1. NbV–HfO2 interface: ML-r2SCAN (remark: a learned potential made the glass) rigid work of separation 3.33 J/m^2
2. MgZrIrIn (F-43m), Mn on In's site, in the growth that favours it most: ML-r²SCAN with HSE06 band edges (remark: further charges may be stable) defect formation enthalpy with the Fermi energy at midgap 0.14 eV
3. a-Mg0.51Si0.45Ti0.04O0.941N0.366: an ML model of a learned potential density 2.83 g/cm³
4. ZrO2(PO2) (Pmmn): ML-r²SCAN+rVV10 ΔEf -3.00 eV atom⁻¹
5. Ba6Nb3O2 (No. 99): ML-r²SCAN+rVV10 modulus of rigidity (G) 11.3 GPa
6. Na3Y2ScSbS12 (No. 14): ML-r2SCAN CBM effective mass 2.59 m_0
7. Ba2V3(AlF4)F18 (No. 146): ML-HSE06 estimated band-gap energy 4.95 eV
8. In0.625Ga0.375As0.1875P0.8125/Ga0.5625In0.4375As heterojunction, pseudomorphic on Zn0.5Cd0.5Se(001): ML-HSE06 with spin–orbit coupling (remark: this method failed a lab check) valence band step from In0.4375Ga0.5625As to In0.625Ga0.375As0.1875P0.8125 -0.27 eV
9. MgTi9S16 (Pc), (001) surface: an ML model of the study of adsorption in HSE06 (starting from r²SCAN+rVV10's structures) COOH adsorption energy (HSE06) -0.87 eV
10. film of hexagonal Si3N4(10-10) on BaTiSi3O9(11-20): ML-r²SCAN+rVV10 with HSE06 band edges valence band step from BaTiSi3O9 to Si3N4 1.91 eV
11. InP0.375As0.625/MgTe0.5Se0.5 heterojunction, pseudomorphic on InP(001): ML-HSE06 with spin–orbit coupling (remark: this method failed a lab check) conduction band step from InAs0.625P0.375 to MgSe0.5Te0.5 1.24 eV
12. Be2Sn2As3P (No. 5), v_Be: ML-r²SCAN with HSE06 band edges (remark: further charges may be stable) transition level ε(+/0) measured from the VBM 0.33 eV
13. Pt(001)/Ca-terminated orthorhombic perovskite-structured CaZrO3(010) interface: ML-r²SCAN+rVV10 (remark: this method failed a lab check) interface separation energy 1.50 J/m^2
14. a-Ge35Te49Se16: ML-r²SCAN+D3 (remark: a learned potential made the glass) estimated gap without tail states 1.01 eV
15. In0.1875Al0.375Ga0.4375As/Al0.1875In0.8125As heterojunction, pseudomorphic on InP(001): ML-HSE06 with spin–orbit coupling (remark: this method failed a lab check) valence band step from In0.8125Al0.1875As to In0.1875Al0.375Ga0.4375As -0.07 eV
16. Co2PdGa(110) surface (No. 225): ML-RPBE sulfur adsorption energy calculated with the RPBE functional -1.67 eV
17. InRh2Ta6 (C2/m): ML-r2SCAN estimated band-gap energy 0.00 eV
18. a-Si0.53Ta0.24Ba0.23O1.025N0.577: ML-r2SCAN (remark: a learned potential made the glass) total dielectric constant (electronic + ionic) 11.4
19. amorphous SiO2/HfO2 interface with 3.6×10¹⁴ cations per cm² (50% Ba, 50% Ti) added as an oxide layer: ML-r2SCAN (remark: a learned potential made the glass; this method failed a lab check; the HfO2 is largely crystalline) shift in threshold voltage -0.776 V
20. Mg(10-11)/Sc2Si2O7(010) Schottky contact: ML-r²SCAN+rVV10 with HSE06 band edges (remark: this method failed a lab check) electron Schottky barrier 1.29 eV
21. ZnGa2O4(110) grown on CuBSe2(101): ML-r²SCAN+rVV10 (remark: this method failed a lab check) work of separation per unit area 1.09 J/m^2
22. NiGe(SbO3)2(01-12) surface (No. 148), from the bulk band edges: ML-r²SCAN+U IP 5.89 eV
23. Rb3Cu3As2 (No. 59), Rb and As on each other's sites, charge: 0: ML-r2SCAN antisite pair formation energy (nearby sites) 3.29 eV
24. monolayer WSi2N4 on VN(100): ML-r²SCAN+rVV10 with HSE06 band edges (remark: this method failed a lab check) electron Schottky barrier 0.68 eV
25. Y7Ta7Fe3N16 (No. 99): ML-r2SCAN resistivity ρ at 300 K 49 μΩ cm
26. YB4RhO9 (R-3c): ML-r²SCAN+rVV10 CBM effective mass 2.8 m_0
27. Fr4Ag3Au4I9 (No. 139), at 300 K: ML-r²SCAN+rVV10 isotopically pure lattice thermal conductivity 0.240 W/m·K
28. Y4ZrSi3 (No. 8): ML-r2SCAN estimated band-gap energy 0.00 eV
29. C3H2N2O3 (No. 14): ML-r²SCAN+rVV10 ΔEf -0.30 eV atom⁻¹
30. NaAc5S8 (No. 82): ML-r2SCAN ΔEf -2.43 eV atom⁻¹
31. KMgPO4·6H2O (Pmn21): ML-HSE06 estimated band-gap energy 6.76 eV
32. Ni(111)/ζ-Fe2N-structured Mo2C(101) interface: ML-r²SCAN+rVV10 (remark: this method failed a lab check) interface separation energy 4.09 J/m^2